At the ML-r2SCAN+rVV10 with HSE06 band edges level, a BaAgSb(0001)/GaP(110) stack shows a valence offset (film less substrate) of 1.8 eV.
At the ML-r2SCAN+rVV10 with HSE06 band edges level, a Cu3TaSe4(100)/cubic SrZrO3(110) stack shows a valence offset (film less substrate) of 1.7 eV.
According to ML-r2SCAN+rVV10 with HSE06 band edges, Pmn21 Cu2ZnSiS4(010) on P-3m1 Ge2Sb2Te5(0001) has a valence offset (film less substrate) of -1.1 eV.
At the ML-r2SCAN+rVV10 with HSE06 band edges level, a K2PdCl6(110)/SmSI(0001) stack (remark: 4f levels left out) shows a valence offset (film less substrate) of -1.5 eV.
At the ML-r2SCAN+rVV10 with HSE06 band edges level, a Sr2In2O5(100)/AlP(110) stack shows a valence offset (film less substrate) of -0.2 eV.
According to ML-r2SCAN+rVV10 with HSE06 band edges, a Ba2NF(0001)/ε-GaSe(0001) stack has a valence offset (film less substrate) of 1.1 eV.
According to ML-r2SCAN+rVV10 with HSE06 band edges, P-42m AgIn5Se8(001) on Fm-3m MgO(100) has a valence offset (film less substrate) of 0.7 eV.
According to ML-r2SCAN+rVV10 with HSE06 band edges, a La2O2Se(0001)/GaP(110) stack has a valence offset (film less substrate) of -0.8 eV.
According to ML-r2SCAN+rVV10 with HSE06 band edges, a SrBi2O4(100)/GaAs(111)A stack, lattice match 2 has a valence offset (film less substrate) of -2.5 eV.
At the ML-r2SCAN+rVV10 with HSE06 band edges level, a GdTaO4(001)/tetragonal BaTiO3(100) stack (remark: 4f levels left out) shows a valence offset (film less substrate) of -0.9 eV.
According to ML-r2SCAN+rVV10 with HSE06 band edges, a Ba3W2O9(11-23)/AlP(110) stack has a valence offset (film less substrate) of -3.0 eV.
At the ML-r2SCAN+rVV10 with HSE06 band edges level, a LiAlGe(110)/Mg3Nb6O11(01-12) stack shows a valence offset (film less substrate) of 0.7 eV.